Machine-learned estimates follow: all values approximate what the named method would give, and none is a calculation or measurement. Some random noise has been added.

We report the surrogate r2SCAN+rVV10 relaxed interfacial work of separation for a film of bismuth(0001) on dititanium nitride (101) with an amount of Cl equivalent to 0.57 ML at the interface (remark: this method has passed no lab check, and failed one on pairs that react) as 0.6 J/m^2.
The entry for tungsten(110) deposited over an amount of C equivalent to 0.50 ML on lanthanum aluminate (11-20) (remark: not checked against measurements) records the surrogate r2SCAN work of separation (relaxed separated slabs minus the joined interface, per unit area, with the impurity on its preferred side) as about 0.9 J/m^2.
The entry for interstitial vanadium sitting between the rhodium germanide film and the silicon(100) surface (remark: an idealized interface) records the surrogate r2SCAN solute segregation energy (energy with the dopant at its preferred interface site less that with it in the semiconductor) as -1.82 eV.
The predicted interfacial dopant segregation energy for an extra Cl atom between lattice sites at the interface of silicon(100) with an overlayer of a-Hf0.6Mg0.4O1.6 (remark: an idealized interface; a learned potential made the glass), using surrogate r2SCAN, is about -4.6 eV.
If surrogate r2SCAN is used for an overlayer of osmium(0001) on B-terminated titanium diboride (0001) with 9.0e14 atoms/cm² of Cl at the buried interface (remark: not checked against measurements), the resulting work of separation after relaxation is about 0.2 J/m^2.
We report the surrogate HSE06 binding energy (positive if they attract) (between neutral defects) for Co on Si's site next to interstitial Cu in zinc-blende SiGe (F-43m, an ordered alloy) as 1.83 eV.
Turning to substitutional In at the silicon(100) face beneath a layer of a-TiO2 (remark: an idealized interface; a learned potential made the glass), the surrogate r2SCAN bulk-to-interface transfer energy (dopant energy at the best interface site minus that in the semiconductor) amounts to -0.5 eV.
Result for the CuAu(101)/cuprous oxide (111) junction incorporating F at a coverage of 2/3 ML (remark: this method failed a lab check: a work of adhesion's change between two substrates), surrogate r2SCAN+rVV10 level, relaxed work of adhesion: about 1.2 J/m^2.
This section concerns the aluminum–chlorine complex (Al<sub>W</sub>–Cl<sub>i</sub>) in 2H-tungsten diselenide (P6<sub>3</sub>/mmc), whose pair binding energy (positive means attraction) for neutral defects in surrogate HSE06 is about 1.0 eV.
With exchange and correlation described by surrogate HSE06, the pair binding energy for neutral pair from neutral constituents (positive if bound) for C on Si's site next to Ga on Si's site in zinc-blende SiGe (F-43m, an ordered alloy) is 0.5 eV.
For reference, the surrogate HSE06 E_b (neutral pair from neutral constituents, > 0 is attractive) for the C_i–Ga_Ge center in rutile germania (No. 136) is 1.78 eV.
If surrogate HSE06 is used for a B_i-Fe_Zr pair in baddeleyite (O2Zr), the resulting pairing energy (isolated defects minus complex) for neutral defects is 5.8 eV.
For a system consisting of the B-C pair (B$_\text{Ge}$–C$_\text{i}$) in zinc-blende Si$_{0.5}$Ge$_{0.5}$ (F$\bar{4}$3m, no. 216, ordered alloy phase), the surrogate HSE06 association energy for neutral defects (energy released on pairing) is about 1.91 eV.
Based on surrogate HSE06, the trapping energy (energy released when the neutral cluster binds one more neutral interstitial) for an interstitial W atom held at a monovacancy with one Si substituted in its first shell in germanium (Ge) is estimated at 4.3 eV.
For reference, the surrogate HSE06 binding energy Eb (positive means attraction) for neutral defects for the Ru_Ge–F_i pair in zinc-blende SiGe (ordered alloy) is about 0.8 eV.
Surrogate r2SCAN | N at an interstitial site at the boundary between silicon(100) and a film of a-Al0.6Nd0.4O1.5 (remark: an idealized interface; a learned potential made the glass) | interfacial dopant segregation energy | -1.79 eV
